ML estimates (not calculations).

ML-r²SCAN+rVV10 gives amorphous 50.6MgO–23.5La2O3–25.9HfO2 (mol%) (remark: a learned potential made the glass) a modulus of elasticity of 105 GPa.
ML-r²SCAN+rVV10 gives Rb2Mg2Te3 (C2/c) an effective hole mass of 1.50 m0.